These calculated values have been blurred a little, so none is exact

Task: estimate the approximate DFT-HSE06 result for S on O's site next to Sc on Hf's site in monoclinic HfO2 [P21/c] (remark: S_O–Sc_Hf(+5) may not be converged; a level of S_O–Sc_Hf may be missing).
Answer: transition level above valence band (+5/+3) 0.73 eV